According to ML-r²SCAN+rVV10, amorphous S75Al25 oxynitride with 48% N (remark: a learned potential made the glass) has a Young's modulus of 89 GPa. According to ML-r²SCAN+rVV10, melt-quenched amorphous Ta$_{0.66}$Sr$_{0.28}$Ba$_{0.06}$O$_{1.99}$ (remark: a learned potential made the glass) has a Young's modulus of 72 GPa.